* BaCaCu [C2/m]: ML-r2SCAN largest site-resolved magnetic moment 0.048 μB
* Au2 Ga1 La8 Ni4 Y4 [R$\bar{3}$, No. 148]: ML-r2SCAN absorption cross section per unit volume of a small sphere in water from 400 to 700 nm 18.8 μm²/μm³
* C2 Ga1 Ti3 [P6$_3$/mmc, No. 194], neutral C vacancy defect, carbon-rich environment: ML-r2SCAN net moment change 0.00 μB
* In1 Ni5 Pd6 [Immm, No. 71]: ML-r2SCAN transport spin polarization P$_t$ 62 %
* laihunite (Fe$_3$Si$_2$O$_8$): ML-r2SCAN+U phonon free energy at 298 K 63 meV atom⁻¹
* Ge1 Pd1 Sn1 [Pmn2$_1$, No. 31]: ML-r2SCAN imaginary part of the dielectric function at 633 nm 26.7
* hafnium germanate [I4$_1$md, No. 109]: ML-r2SCAN 66 component of the elastic stiffness tensor in Voigt notation 47.6 GPa
* Ti4Cu3Au [P4mm]: ML-r2SCAN interband part of Im ε(ω) at a photon energy of 5 eV 9.1